Values estimated by a neural network for known or invented materials (not calculations)

ML-r²SCAN run on (101) Mg2NiN2 surface [I4/mmm], from the bulk band edges finished: electron affinity = 2.76 eV
ML-HSE06 run on (110) SrC2 surface [I4/mmm], from the bulk band edges finished: electron affinity = 2.53 eV
ML-HSE06 run on (001) CHRbN2 surface [P212121], from the bulk band edges finished: electron affinity = 0.18 eV
ML-HSE06 run on (11-1) C12H8Hg2Br4N6 surface [P-1], from the bulk band edges finished: electron affinity = 4.49 eV